formula	symmetry	theory	me* (DOS) [m_e]
InPtRhF10	No. 41	ML-r2SCAN+rVV10	5.2
Ba3IrO6	No. 12	ML-r2SCAN	1.76
HgCdAsI	No. 156	ML-r2SCAN+rVV10	0.074
AcLaTa4Ag2O14	No. 156	ML-r2SCAN	1.31
K8PbO6	No. 148	ML-r2SCAN	0.47
GaAlSe2	R-3m	ML-r2SCAN	0.88
AlPS3	No. 12	ML-r2SCAN+rVV10	1.07
C15H14Br2N2Ge3	No. 2	ML-r2SCAN+rVV10	5.8
C16H20Pa2TeCu	No. 2	ML-r2SCAN+rVV10	18.3
LiZnBeAlO4	No. 82	ML-r2SCAN+rVV10	0.44
Zn4Cu6Sn3Te8Se4S	Cm	ML-r2SCAN	0.146
PaRuAlO6	No. 102	ML-r2SCAN	10.6